Estimates for ideal, clean interfaces

the PdCoO₂(0001)/AuZn(100) interface was studied in surrogate r2SCAN+rVV10, where its W_sep equals 4.03 J m⁻². Within surrogate r2SCAN+rVV10, the boron subphosphide (0001)/strontium carbonate (001) interface is found to have a W_sep of 0.8 J m⁻².